Estimated by a model fitted to DFT

Cu on Hf's site next to Nb on Hf's site in monoclinic HfO2 (space group P21/c) was studied in estimated DFT-HSE06 (remark: shallow levels aren't counted), where its transition level above valence band (-1/-2) equals 2.85 eV. Within surrogate DFT-r2SCAN, the Y–vacancy pair moving on the Si sublattice in 3C-SiC (q=-1) is found to have a migration barrier of 4.64 eV. Within surrogate DFT-r2SCAN, the Sr–vacancy pair moving on the Al sublattice in θ-Al2O3 (q=-4) is found to have a migration barrier of 2.99 eV.